Values estimated by a neural network for possibly hypothetical materials:

ML-r2SCAN with HSE06's shift predicts that amorphous Sc₀.₉₅Si₀.₀₅OxNy (N/(N+O) = 0.32) (remark: a learned potential made the glass; this method failed a lab check) has a predicted Tauc bandgap E_g of 3.64 eV. ML-r2SCAN with HSE06's shift gives amorphous Hf₀.₅₈Al₀.₂₇La₀.₁₅O₁.₇₉ (remark: a learned potential made the glass; this method failed a lab check) a predicted Tauc bandgap E_g of 5.66 eV.